Q: What does ML-r2SCAN, of the electrons alone, at long wavelengths give for ordered LuSbTe1.5Se1.5 (R3m)?
A: The birefringence Δn is 0.89.

Q: What does ML-r2SCAN meta-GGA give for ordered Hf0.5Ti1.5Rh (P4mm)?
A: The E is 209 GPa.